At the ML-HSE level, Lu4AsN2Te2 (C2/m) shows an estimated band-gap energy of 0.00 eV.
According to ML-evGW0, Nb$_{2}$Ru (Fddd) has an estimated band-gap energy of 0.19 eV.
According to ML-G0W0 with spin-orbit coupling, MoN$_{6}$Zr$_{3}$ (Ibca) has an estimated band-gap energy of 1.54 eV.
At the ML-HSEsol level, Cu$_{31}$S$_{32}$Sc (I4mm) shows an estimated band-gap energy of 0.00 eV.
At the ML-G0W0 with spin-orbit coupling level, MnB3C7N8 (P-6m2) shows an estimated band-gap energy of 4.21 eV.
At the ML-HSE level, B$_{2}$F$_{2}$O$_{3}$Sr (P3m1) shows an estimated band-gap energy of 8.67 eV.
According to ML-DD-r2SCANH with spin-orbit coupling, CdClInO$_{2}$ (P2$_{1}$/m) has an estimated band-gap energy of 4.15 eV.
At the ML-HSE level, Ag$_{8}$Ba$_{16}$LaMn$_{7}$O$_{32}$ (I4/mmm) shows an estimated band-gap energy of 1.50 eV.
According to ML-HSE06+D3, Al$_{3}$FH$_{5}$O$_{8}$Tl (Cm) has an estimated band-gap energy of 4.18 eV.
At the ML-HSE level, O$_{8}$PbZr$_{3}$ (P$\bar{4}$2m) shows an estimated band-gap energy of 3.53 eV.
According to ML-HSE, Cl$_{3}$HgK (Cmmm) has an estimated band-gap energy of 2.82 eV.
According to ML-HSE, TlRa4InTa2O12 (P4/m) has an estimated band-gap energy of 3.60 eV.
At the ML-HSE level, GeSe$_{3}$ (P$\bar{1}$) shows an estimated band-gap energy of 1.82 eV.
According to ML-HSE, AsCdISr (R$\bar{3}$m) has an estimated band-gap energy of 1.42 eV.
At the ML-HSE level, HgCrTe3 (P63/mmc) shows an estimated band-gap energy of 0.00 eV.
At the ML-HSE level, Zn5O4F2 (Cm) shows an estimated band-gap energy of 2.74 eV.
At the ML-HSE level, Zr3Ni3Sb4 (I-43d) shows an estimated band-gap energy of 0.78 eV.
At the ML-HSE06 with spin-orbit coupling level, Ca3Ge2Bi9OsAu9 (P-4m2) shows an estimated band-gap energy of 0.00 eV.
According to ML-HSE, O$_{4}$SrY$_{2}$ (Cmce) has an estimated band-gap energy of 4.71 eV.
At the ML-evGW0 level, HfN$_{2}$O$_{17}$Zr$_{5}$ (P6$_{3}$mc) shows an estimated band-gap energy of 5.42 eV.
At the ML-HSE level, GeLa$_{2}$Te$_{4}$ (C2/m) shows an estimated band-gap energy of 1.36 eV.
According to ML-G0W0 with spin-orbit coupling, InKSe$_{2}$ (I4/mcm) has an estimated band-gap energy of 3.12 eV.
According to ML-HSE, Ir$_{2}$O$_{24}$Sr$_{7}$Ti$_{6}$Zn (P1) has an estimated band-gap energy of 1.35 eV.
According to ML-HSE, As$_{2}$O$_{7}$Zr (Pnnm) has an estimated band-gap energy of 5.73 eV.